1. La3ScAl2 in Cmmm: ML-r²SCAN ρ·λ 22.4 ×10⁻¹⁶ Ω m²
2. CaY3Rh4 in R-3m: ML-r²SCAN visible transmittance T_vis at a film thickness of 10 nm 46.3 %
3. PbYNpO6 in P4_2nm: ML-r²SCAN E_g (r2SCAN, no SOC) 1.16 eV
4. Na2Pb(SeH)6 in C2/m: ML-r²SCAN mass density 3.87 g/cm^3
5. YSI in P3m1: ML-r2SCAN+rVV10 effective mass of holes in the c direction 0.75 mₑ
6. amorphous Hf0.66Al0.34O0.732N0.732: ML-r2SCAN with HSE06's shift (remark: a learned potential made the glass; this method failed a lab check) real part of the refractive index at 633 nm 2.320
7. MoCrSi4 in C2/m: ML-r²SCAN imaginary part of the interband dielectric function at 2 eV 9.1
8. PbScO(BO4) in C2/c: ML-r²SCAN estimated min. direct gap 2.06 eV
9. Ba4In2Te2S5 in P4/mbm, at 300 K: ML-r2SCAN+rVV10 phonon frequency below which 50% of the heat is carried 32.3 1/cm
10. Nb5In3 in P4/mmm: ML-r²SCAN solar absorptivity of the opaque material 42.6 %
11. NdFe3P in Pm-3m: ML-r²SCAN solar absorptivity of the opaque material 44.3 %
12. Hf4SnC2Pd in P-6m2: ML-r²SCAN (remark: probably metallic, and in good metals electrons carry most of the heat) minimal lattice thermal conductivity (k_min) 0.84 W m⁻¹ K⁻¹